Machine-learning estimates for real and hypothetical materials (not calculations).

formula; method; remark; work of separation [J/m²]
interface between Pb(001) and CaF2(110); ML-r²SCAN+rVV10; this method failed a lab check; 0.3
interface between TiN(001) and Sr-ended SrHfO3(101); ML-r²SCAN+rVV10; this method failed a lab check; 1.0
interface between TiN(001) and NiSi(210); ML-r²SCAN+rVV10; this method failed a lab check; 1.7
interface between CoAl(110) and ZnF2(110); ML-r²SCAN+rVV10; this method failed a lab check; 0.8
interface between In(101) and Sr2TiO4(001); ML-r²SCAN+rVV10; this method failed a lab check; 0.8
interface between AgMg(110) and Al-ended Ti2AlN(0001); ML-r²SCAN+rVV10; this method failed a lab check; 2.2
Sr(111) on Ni2Si(100) (Co2Si structure); ML-r²SCAN+rVV10; this method failed a lab check; 2.3
interface between In(101) and Ti-ended PbTiO3(100); ML-r²SCAN+rVV10; this method failed a lab check; 0.7
interface between Ta(110) and PbWO4(101); ML-r²SCAN+rVV10; this method failed a lab check; 1.5
interface between Pt(111) and TaN-ended Ta2N(−12−11); ML-r²SCAN+rVV10; this method failed a lab check; 5.1
Cu3Au(111) on NbC(001) (rock salt structure); ML-r²SCAN+rVV10; this method failed a lab check; 2.2
interface between Os(0001) and KMgF3(110); ML-r²SCAN+rVV10; this method failed a lab check; 0.6
interface between Ce(001) and β-gallia-type Ga2O3(010); ML-r²SCAN+rVV10; this method failed a lab check; 3.2
interface between K(110) and Ta3N5(110); ML-r²SCAN+rVV10; this method failed a lab check; 0.8
Cr(110) on Mo-ended Mo3Si(110) (A15 structure); ML-r²SCAN+rVV10; this method failed a lab check; 4.3
Ca(111) on Ta2O5(100) (B-type pentoxide structure); ML-r²SCAN+rVV10; this method failed a lab check; 2.0
interface between Zr(0001) and AlF3(11−20); ML-r²SCAN+rVV10; this method failed a lab check; 1.2
interface between Ni(111) and La2O3(0001); ML-r²SCAN+rVV10; this method failed a lab check; 1.3
interface between Mo(110) and YPO4(100); ML-r²SCAN+rVV10; this method failed a lab check; 1.0
interface between Sb(0001) and Ti-ended Ti2SC(0001); ML-r²SCAN+rVV10; this method failed a lab check; 2.2
interface between Sn(100) and Li2O(111); ML-r²SCAN+rVV10; this method failed a lab check; 0.4
Rh(001) on S-ended Ti2SC(0001) (211 MAX structure); ML-r²SCAN+rVV10; this method failed a lab check; 2.9
Rh(111) on N-ended Ta2N(−12−11) (ε-Fe2N structure); ML-r²SCAN+rVV10; this method failed a lab check; 4.3
Ru(0001) on Ta2C(01−11) (anti-CdI2 structure); ML-r²SCAN+rVV10; this method failed a lab check; 4.8
interface between Ir(001) and ZnWO4(010); ML-r²SCAN+rVV10; this method failed a lab check; 1.2
interface between In(101) and α-silicon nitride-type Si3N4(0001); ML-r²SCAN+rVV10; this method failed a lab check; 1.0
interface between Cu(001) and Sr-ended SrVO3(001); ML-r²SCAN+rVV10; this method failed a lab check; 1.0
interface between CuZn(110) and SrHfO3(001); ML-r²SCAN+rVV10; this method failed a lab check; 1.1
interface between TiN(001) and Y2Si2O7(110); ML-r²SCAN+rVV10; this method failed a lab check; 1.1
interface between Al3Sc(111) and MgAl2O4(001); ML-r²SCAN+rVV10; this method failed a lab check; 0.6
interface between Cu3Au(111) and La2SiO5(100); ML-r²SCAN+rVV10; this method failed a lab check; 0.9
interface between K(110) and β-gallia-type Al2O3(100); ML-r²SCAN+rVV10; this method failed a lab check; 0.2